{"formula": "Pt (111) on top of BeO (10-10)", "xc": "ML-r2SCAN+rVV10 with HSE06 band edges", "remark": "this method failed a lab check", "ΦBn [eV]": 5.58}
{"formula": "NbAu2 (10-10) on top of TiO2 (112) [I4_1/amd]", "xc": "ML-r2SCAN+rVV10 with HSE06 band edges", "remark": "this method failed a lab check", "ΦBn [eV]": 0.17}
{"formula": "Ti5Al2C3 (0001) on top of LiF (100)", "xc": "ML-r2SCAN+rVV10 with HSE06 band edges", "remark": "this method failed a lab check", "ΦBn [eV]": 4.50}
{"formula": "P42/mnm RuO2(100) on R-3c InBO3(10-11)", "xc": "ML-r2SCAN+rVV10 with HSE06 band edges", "remark": "this method failed a lab check", "ΦBn [eV]": 2.28}
{"formula": "Ba2Nb5O9 (001) on top of CaS (100)", "xc": "ML-r2SCAN+rVV10 with HSE06 band edges", "remark": "this method failed a lab check", "ΦBn [eV]": 1.35}
{"formula": "Sn (110) on top of BaAl2O4 (0001)", "xc": "ML-r2SCAN+rVV10 with HSE06 band edges", "remark": "this method failed a lab check", "ΦBn [eV]": 1.76}
{"formula": "Pm-3n W(100) on I4/m Ba2CaWO6(110)", "xc": "ML-r2SCAN+rVV10 with HSE06 band edges", "remark": "this method failed a lab check", "ΦBn [eV]": 0.57}
{"formula": "I4/mcm Mo5Si3(100) on P63mc AlN(10-10)", "xc": "ML-r2SCAN+rVV10 with HSE06 band edges", "remark": "this method failed a lab check", "ΦBn [eV]": 2.58}